A fitted model's guesses (not simulated directly):

When the PbTiO3/SrHf0.75Sn0.25O3 heterojunction (substrate: KTa0.5Nb0.5O3(001)) is calculated with an ML model of a dielectric-dependent hybrid + spin-orbit coupling (remark: this method failed a lab check), the conduction band offset of SrHf0.75Sn0.25O3 with respect to PbTiO3 is 2.77 eV. We ran ML-r²SCAN on the interface between Au3Be and amorphous SiO2 (remark: a learned potential made the glass) and found that its work of separation with slabs frozen at the interface geometry is 0.49 J m-2. We ran ML-r²SCAN on the (010) surface of Sc3SiMo14Os49C8 (Pccm) and found that its specific surface energy is 2.78 J m-2. When Fm-3m LaMg3(111) on Cmmm Nb5B6(010) is calculated with ML-r2SCAN+rVV10 (remark: this method failed a lab check), the work of separation per unit area is 3.07 J m-2. We ran ML-r²SCAN on ZrRh3 on GaAs(001) and found that its interfacial energy is 0.24 J m-2. When Sc4H4CuCl4O6 (Pmna) is calculated with ML-r2SCAN+rVV10 and HSE06, the static dielectric constant is 10.1. We ran ML-r2SCAN+rVV10 on monolayer ZrS2 on Ni(111) and found that its unrelaxed interfacial cleavage energy is 1.60 J m-2. We ran ML-r²SCAN on CoIr2Zn (P-6m2, no. 187) and found that its Drude plasma energy ħΩ_p is 5.86 eV. We ran an ML model of the study of adsorption in HSE06+D4 (starting from r2SCAN+rVV10's structures) on P2Rh2Sm(001) (Pnma, no. 62) and found that its energy of adsorption of CO from the D4-corrected HSE06 hybrid functional is -1.60 eV. We ran ML-r²SCAN on the InGaAs2 (001)/MgB2 interface and found that its interfacial energy is 0.69 J m-2. We ran ML-HSE06 on F2OTe (P2_1, no. 4) and found that its optical permittivity ε_opt is 3.00. When BeHg2Te3 (Cmc2_1, no. 36) is calculated with ML-r2SCANh, the static dielectric constant is 15.0. We ran ML-r²SCAN on neutral Vac_Mg in AlInMgY (Pmmm, no. 47) (Mg-rich) and found that its formation enthalpy is 1.30 eV. When a neutral Cr vacancy in Ga4Cr3 (P-1) (Cr-rich) is calculated with ML-r²SCAN, the formation enthalpy is 0.52 eV. When amorphous SiO2/HfO2 with an oxide layer of 50% Ge and 50% Mo is calculated with ML-r²SCAN (remark: a learned potential made the glass; this method failed a lab check; the HfO2 is largely crystalline), the ΔV_th is -0.189 V. When the interface between ReTi and amorphous HfO2, interfacial oxygen 7 nm⁻² is calculated with ML-r²SCAN (remark: a learned potential made the glass), the work of separation with slabs frozen at the interface geometry is 3.81 J m-2. When Ge and Ir on each other's sites in Zn2Ir3Ge5 (Ibam) (charge: 0) is calculated with ML-r²SCAN, the site-exchange energy for two neighboring atoms is 1.90 eV. When K3Sc2Se6U(101) (C2/m, no. 12) is calculated with ML-r2SCAN+rVV10, the specific surface energy is 0.50 J m-2. When Zr2Co8Ni27SnC2 (R-3) is calculated with ML-r²SCAN, the Drude plasma energy ħΩ_p is 2.23 eV. When Cl20Pb21S14Tl3Y (P2, no. 3) is calculated with ML-HSE06, the estimated bandgap energy is 2.11 eV. When cubic V3Sn (111) grown on rhombohedral Ba2NF (10-14) is calculated with ML-r2SCAN+rVV10 (remark: this method failed a lab check), the work of separation per unit area is 2.15 J m-2. When monolayer HfSe2 on Ta(110) is calculated with ML-r2SCAN+rVV10, the unrelaxed interfacial cleavage energy is 1.86 J m-2. We ran ML-r²SCAN on Fe8Pt3Ta19(111) (Cm, no. 8) and found that its specific surface energy is 2.77 J m-2. We ran ML-r2SCAN+rVV10 with HSE06 band edges on Cu(001) on AlF3(10−10) (rhombohedral trifluoride structure) and found that its n-SBH is 2.31 eV. When Ta2Nb3Ti3 (Immm) is calculated with ML-r²SCAN, the formation energy is 0.07 eV/atom. When C6H6CaCl2N2O (Pc) is calculated with ML-r2SCAN+rVV10, the estimated bandgap energy is 3.95 eV. We ran ML-PBEsol+U on KO4Sc (Cmmm, no. 65) and found that its static dielectric constant is 10.7. When CPbSc3 (Pm-3m, no. 221) is calculated with ML-r2SCAN, quasi-harmonic to first order, the mean linear thermal expansion coefficient at 300 K from r2SCAN is 8.9 ppm/K. When Ba2F2S(105) (I4/mmm, no. 139) is calculated with ML-r2SCAN+rVV10, the IP is 3.86 eV. We ran ML-r²SCAN on Mg7NbTa (I4/m, no. 87) and found that its estimated bandgap energy is 0.00 eV. When silicon lanthanum oxynitride glass (Si0.8La0.2O1.178N0.481) is calculated with an ML model of a learned potential, the mass per unit volume is 3.46 g/cm3. When the (11-22) surface of Ti6ON (P-31c) is calculated with an ML model of the study of adsorption in HSE06 (starting from r2SCAN+rVV10's structures), the E_ads(O) from HSE06 is -3.66 eV.